Estimates, from a fitted model

For each compound: ML-estimated maximum zone-centre phonon frequency [THz]; ML-estimated Debye temperature Θ_D [K]; ML-estimated thermal conductivity [W/(m K)]; ML-estimated coefficient of linear thermal expansion [10⁻⁶ K⁻¹]
GeNRbS | 27.4 246 2.5 19.9
S8W2Zr | 16.1 210 2.3 6.2
CuN3F2 | 47.1 241 2.2 21.2
TcAgO3.4N0.6 | 33.4 193 1.1 22.3
Ag6F11 | 13.5 241 2.4 17.9
Cu2S3Te | 11.0 263 1.8 12.6
Ge2MgN2 | 20.0 498 10 8.0
Nb2Se6Zn | 9.05 212 2.2 13.4